triclinic Mg2Bi4Se3Xe3F28 (P-1, triclinic), migration of the Mg interstitial, ion charge: 1, path: the easiest
functional: ML-HSE06 on a learned potential's paths
activation barrier for hopping: 1.19 eV

amorphous Al2O3 with a BaAg metal gate
functional: ML-r2SCAN
remark: a learned potential made the glass; this method failed a lab check
effective metal work function: 3.26 eV